Surrogate-model predictions

estimated r2SCAN+rVV10 run on film of Ba (110) on Ti-terminated Ti2SnC (0001) (remark: this method has passed no lab check, and failed one on pairs that react) finished: W_sep = 1.8 J/m^2
estimated r2SCAN+rVV10 run on fcc Ac (111) on cubic Cu3Au (111) finished: W_sep = 2.6 J/m^2
estimated r2SCAN+rVV10 run on I4/mmm SrGa4(101) on I4/mmm Ba2ZrO4(001) (remark: this method failed a lab check: work of separation) finished: W_sep = 1 J/m^2
estimated r2SCAN+rVV10 run on Pm-3m TmIn3(100) on Fd-3m YNi2(100) finished: W_sep = 2.8 J/m^2
estimated r2SCAN+rVV10 run on P63/mmc Be(0001) on I4/mmm Sr4P2O(001) (remark: this method failed a lab check: work of separation) finished: W_sep = 1 J/m^2
estimated r2SCAN+rVV10 run on hexagonal ZnO (11-20) on rocksaline MgMoN2 (0001) finished: W_sep = 2.3 J/m^2
estimated r2SCAN+rVV10 run on hexagonal WC (10-11) on B2 PrMg (100) finished: W_sep = 3.4 J/m^2
estimated r2SCAN+rVV10 run on tetragonal Nb5Se4 (110) on hexagonal Ti (0001) finished: W_sep = 2.7 J/m^2
estimated r2SCAN+rVV10 run on TiSi2 (001) (Fddd) on orthorhombic PdSi (101) finished: W_sep = 2.8 J/m^2
estimated r2SCAN+rVV10 run on tetragonal TiAl3 (101) on rhombohedral LiPb (11-20) finished: W_sep = 1.6 J/m^2
estimated r2SCAN+rVV10 run on hexagonal Cr2AlC (0001) on L12 NbIr3 (110) finished: W_sep = 5.6 J/m^2
estimated r2SCAN+rVV10 run on La(111) on MgB2(10−11) (aluminium diboride structure) (remark: this method has passed no lab check, and failed one on pairs that react) finished: W_sep = 2.4 J/m^2